A fitted model's guesses (not first-principles results):

We ran ML-r2SCAN on crystalline HfTaN2 on amorphous HfSiO4 (remark: a learned potential made the glass) and found that its unrelaxed work of separation is 0.79 J/m².
When Ni3Hf on amorphous ZrO2 is calculated with ML-r2SCAN (remark: a learned potential made the glass), the unrelaxed work of separation is 2.85 J/m².
When a largely disordered HfPb gate electrode on ZrO2 is calculated with ML-r2SCAN (remark: a learned potential made the glass), the unrelaxed work of separation is 2.46 J/m².
We ran ML-r2SCAN on a crystalline Zr3MoN4 gate electrode on HfSiO4, with 7 interfacial O atoms per nm² (remark: a learned potential made the glass) and found that its unrelaxed work of separation is 3.23 J/m².
We ran ML-r2SCAN on a largely disordered Zr3Rh gate electrode on Al2O3 (remark: a learned potential made the glass) and found that its unrelaxed work of separation is 3.91 J/m².
We ran ML-r2SCAN on a Tl3Pt gate electrode on ZrO2 (remark: a learned potential made the glass) and found that its unrelaxed work of separation is 0.30 J/m².
When a Pd3Pt gate electrode on HfO2 is calculated with ML-r2SCAN (remark: a learned potential made the glass), the unrelaxed work of separation is 1.38 J/m².
When crystalline Mo3AgN4 on amorphous HfO2 is calculated with ML-r2SCAN (remark: a learned potential made the glass), the unrelaxed work of separation is 1.84 J/m².
When crystalline W3Ti on amorphous ZrO2 with 4.5 O/nm² between them is calculated with ML-r2SCAN (remark: a learned potential made the glass), the unrelaxed work of separation is 3.68 J/m².
We ran ML-r2SCAN on a W3Hf gate electrode on HfO2 (remark: a learned potential made the glass) and found that its unrelaxed work of separation is 3.45 J/m².
When Re3W on amorphous ZrO2 is calculated with ML-r2SCAN (remark: a learned potential made the glass), the unrelaxed work of separation is 3.00 J/m².
When a largely disordered SrZr gate electrode on ZrO2 is calculated with ML-r2SCAN (remark: a learned potential made the glass), the unrelaxed work of separation is 3.89 J/m².
We ran ML-r2SCAN on crystalline Zr3HfN4 on amorphous Al2O3 with 7 O/nm² between them (remark: a learned potential made the glass) and found that its unrelaxed work of separation is 4.14 J/m².
We ran ML-r2SCAN on a MoNb gate electrode on HfO2 (remark: a learned potential made the glass) and found that its unrelaxed work of separation is 2.83 J/m².
When a crystalline Ti3Zn gate electrode on Al2O3, with 7 interfacial O atoms per nm² is calculated with ML-r2SCAN (remark: a learned potential made the glass), the unrelaxed work of separation is 2.51 J/m².
When an InOs gate electrode on Al2O3 is calculated with ML-r2SCAN (remark: a learned potential made the glass), the unrelaxed work of separation is 0.47 J/m².
When a Lu3Pt gate electrode on ZrO2 is calculated with ML-r2SCAN (remark: a learned potential made the glass), the unrelaxed work of separation is 4.44 J/m².
We ran ML-r2SCAN on LuSi3 on amorphous ZrO2 (remark: a learned potential made the glass) and found that its unrelaxed work of separation is 2.25 J/m².
When AuMo on amorphous Al2O3 is calculated with ML-r2SCAN (remark: a learned potential made the glass), the unrelaxed work of separation is 0.87 J/m².
We ran ML-r2SCAN on largely disordered CdTc on amorphous ZrO2 with 2 O/nm² between them (remark: a learned potential made the glass) and found that its unrelaxed work of separation is 2.11 J/m².
When a crystalline PdRe gate electrode on ZrO2, with 7 interfacial O atoms per nm² is calculated with ML-r2SCAN (remark: a learned potential made the glass), the unrelaxed work of separation is 2.25 J/m².
When a Ba3Ti gate electrode on Al2O3 is calculated with ML-r2SCAN (remark: a learned potential made the glass), the unrelaxed work of separation is 2.59 J/m².
When a largely disordered CdSc gate electrode on Al2O3 is calculated with ML-r2SCAN (remark: a learned potential made the glass), the unrelaxed work of separation is 3.44 J/m².
We ran ML-r2SCAN on a crystalline Ta gate electrode on HfSiO4, with 4.5 interfacial O atoms per nm² (remark: a learned potential made the glass) and found that its unrelaxed work of separation is 1.71 J/m².
We ran ML-r2SCAN on crystalline AlMo on amorphous Al2O3 with 4.5 O/nm² between them (remark: a learned potential made the glass) and found that its unrelaxed work of separation is 2.11 J/m².
We ran ML-r2SCAN on an AgPt gate electrode on HfSiO4 (remark: a learned potential made the glass) and found that its unrelaxed work of separation is 0.54 J/m².
When a Ca3Pb gate electrode on Al2O3 is calculated with ML-r2SCAN (remark: a learned potential made the glass), the unrelaxed work of separation is 2.53 J/m².
When Ga3Nb on amorphous SiO2 is calculated with ML-r2SCAN (remark: a learned potential made the glass), the unrelaxed work of separation is 0.10 J/m².
We ran ML-r2SCAN on a crystalline TaZr gate electrode on ZrO2, with 4.5 interfacial O atoms per nm² (remark: a learned potential made the glass) and found that its unrelaxed work of separation is 3.58 J/m².
We ran ML-r2SCAN on a Bi3Pt gate electrode on Al2O3, with 7 interfacial O atoms per nm² (remark: a learned potential made the glass) and found that its unrelaxed work of separation is 1.95 J/m².
When a SrNi gate electrode on ZrO2 is calculated with ML-r2SCAN (remark: a learned potential made the glass), the unrelaxed work of separation is 2.55 J/m².
We ran ML-r2SCAN on a Hf3Si gate electrode on SiO2 (remark: a learned potential made the glass) and found that its unrelaxed work of separation is 2.49 J/m².